ML estimates for materials that may not exist (not simulated directly):

We ran ML-r²SCAN+U shifted to the HSE06 gap on FeHfSbO₆ in P4₂nm and found that its RI at 589 nm (polarization ⊥ c) is 2.08.
We ran ML-r2SCAN on Pt₂Zn in I4/mmm and found that its largest phonon band gap is 1 cm^-1.
When Sb₃GeRhS₆ in R3̄c is calculated with ML-r²SCAN+rVV10 shifted to the HSE06 gap, the long-wavelength refractive index is 3.66.
When Mg3La2ScTe6 in Cmmm is calculated with ML-r²SCAN+rVV10, the interband imaginary permittivity ε″ at 3 eV is 5.13.
When Fe₂NiIn₃ in Pmmm is calculated with ML-r2SCAN, the Poisson ratio (ν) is 0.293.
We ran ML-r2SCAN on Sr2LaCu2FeO7 in Ima2 and found that its vibrational Helmholtz free energy at 1000 K is -276 meV per atom.
When NaRbHgBr₄ in Imma is calculated with ML-r²SCAN+rVV10 shifted to the HSE06 gap, the 589 nm refractive index is 1.89.
When Ca₂HfCl₈ in C2/m is calculated with ML-r²SCAN+rVV10 shifted to the HSE06 gap, the optical anisotropy Δn (589 nm) is 0.062.
We ran ML-r²SCAN+rVV10 on Ta₂NiTe₈Ir in Cm and found that its lowest bulk plasmon energy is 18.2 eV.
We ran ML-r2SCAN on La₃NbSn₆Pd₄ in P6₃/mmc and found that its hyperbolic window width is 0.000 eV.
When Sr₃FeSi₂O₈ in Pmc2₁ is calculated with ML-r²SCAN+U, the lowest energy among non-FM spin configurations, referenced to FM is -1 meV per magnetic atom.
We ran ML-r²SCAN+rVV10 on RbInTe in Cmcm and found that its cohesive energy with SOC is 2.66 eV/atom.